# A fitted model's guesses (not calculations)

When trigonal RbLiTeO$_3$ (P$\bar{3}$m1) is calculated with ML-r2SCAN shifted to the HSE06 gap, the refractive index at 589 nm (along c) is 1.73. When monoclinic SrFeSi$_2$O$_6$ (C2/c) is calculated with ML-r2SCAN+U+rVV10 shifted to the HSE06 gap, the refractive index at 589 nm (along c) is 1.77. When trigonal RbTlMo$_2$O$_8$ (P$\bar{3}$m1) is calculated with ML-r2SCAN shifted to the HSE06 gap, the refractive index at 589 nm (along c) is 1.87. When orthorhombic calcium titanium oxide (Pbcm) is calculated with ML-r2SCAN shifted to the HSE06 gap, the refractive index at 589 nm (along c) is 2.31. When Sr3TeSeO (P21) is calculated with ML-r2SCAN shifted to the HSE06 gap, the refractive index at 589 nm (along c) is 2.26. We ran ML-r2SCAN+rVV10 shifted to the HSE06 gap on rhombohedral FrLuPo$_2$ (R$\bar{3}$m) and found that its refractive index at 589 nm (along c) is 3.10. We ran ML-r2SCAN shifted to the HSE06 gap on trigonal RbTaUO$_6$ (P$\bar{3}$1c) and found that its refractive index at 589 nm (along c) is 1.79. We ran ML-r2SCAN shifted to the HSE06 gap on rhombohedral YAg$_3$Se$_3$ (R$\bar{3}$) and found that its refractive index at 589 nm (along c) is 3.28. When SrSeF (Cmce) is calculated with ML-r2SCAN shifted to the HSE06 gap, the refractive index at 589 nm (along c) is 2.28. When rhombohedral dirubidium oxide (R$\bar{3}$m) is calculated with ML-r2SCAN+rVV10 shifted to the HSE06 gap, the refractive index at 589 nm (along c) is 1.87. We ran ML-r2SCAN+rVV10 shifted to the HSE06 gap on Si12H10MoO6 (P21) and found that its refractive index at 589 nm (along c) is 2.20. We ran ML-r2SCAN+rVV10 shifted to the HSE06 gap on tetragonal Cd$_2$MgSnTe$_4$ (I$\bar{4}$) and found that its refractive index at 589 nm (along c) is 3.12. We ran ML-r2SCAN+U shifted to the HSE06 gap on BaFeO2Br (Cmcm) and found that its refractive index at 589 nm (along c) is 1.99. We ran ML-r2SCAN+U shifted to the HSE06 gap on MnAl2WO8 (Cmmm) and found that its refractive index at 589 nm (along c) is 2.49. We ran ML-r2SCAN shifted to the HSE06 gap on LiAl4NiAu2Se8 (P21) and found that its refractive index at 589 nm (along c) is 2.69. We ran ML-r2SCAN+U+rVV10 shifted to the HSE06 gap on hexagonal Cs$_3$Fe$_2$Br$_9$ (P6$_3$/mmc) and found that its refractive index at 589 nm (along c) is 2.13. When rhombohedral ScGa(FeO$_3$)$_2$ (R$\bar{3}$) is calculated with ML-r2SCAN shifted to the HSE06 gap, the refractive index at 589 nm (along c) is 2.15. When orthorhombic MnFeTa$_4$O$_{12}$ (Cmmm) is calculated with ML-r2SCAN+U shifted to the HSE06 gap, the refractive index at 589 nm (along c) is 2.33. We ran ML-r2SCAN shifted to the HSE06 gap on LiMg2TcN4 (Pmn21) and found that its refractive index at 589 nm (along c) is 2.61. When rhombohedral MgMnSn$_2$O$_6$ (R3) is calculated with ML-r2SCAN+U shifted to the HSE06 gap, the refractive index at 589 nm (along c) is 1.94. When tetragonal CsInBr$_4$F$_4$ (P4/mmm) is calculated with ML-r2SCAN+rVV10 shifted to the HSE06 gap, the refractive index at 589 nm (along c) is 2.05. We ran ML-r2SCAN shifted to the HSE06 gap + spin-orbit coupling on trigonal Cs$_5$Rb$_2$Li$_3$Sn$_4$Bi$_6$ (P3m1) and found that its refractive index at 589 nm (along c) is 3.31. When CsAgK2OCl2 (Cc) is calculated with ML-r2SCAN+rVV10 shifted to the HSE06 gap, the refractive index at 589 nm (along c) is 1.71. We ran ML-r2SCAN+U shifted to the HSE06 gap on orthorhombic BaGeF$_4$ (Pmn2$_1$) and found that its refractive index at 589 nm (along c) is 1.64. When MgAl2ZrO6 (R3) is calculated with ML-r2SCAN shifted to the HSE06 gap, the refractive index at 589 nm (along c) is 1.88. When CdScInBr6 (P312) is calculated with ML-r2SCAN+rVV10 shifted to the HSE06 gap, the refractive index at 589 nm (along c) is 2.13. When orthorhombic Sr$_2$YGaS$_5$ (Cmc2$_1$) is calculated with ML-r2SCAN+rVV10 shifted to the HSE06 gap, the refractive index at 589 nm (along c) is 2.38. When rhombohedral LaY$_2$InSe$_6$ (R3) is calculated with ML-r2SCAN+rVV10 shifted to the HSE06 gap, the refractive index at 589 nm (along c) is 2.99. When KLiTiF6 (P312) is calculated with ML-r2SCAN shifted to the HSE06 gap, the refractive index at 589 nm (along c) is 1.45. When orthorhombic Na$_4$VO$_4$(OH) (Pnma) is calculated with ML-r2SCAN shifted to the HSE06 gap, the refractive index at 589 nm (along c) is 1.71. When MnP2O7 (P63/m) is calculated with ML-r2SCAN+U shifted to the HSE06 gap, the refractive index at 589 nm (along c) is 1.95. When tetragonal Ti$_3$Co$_4$Sb$_2$As$_2$ (I$\bar{4}$2m) is calculated with ML-r2SCAN shifted to the HSE06 gap, the refractive index at 589 nm (along c) is 5.94.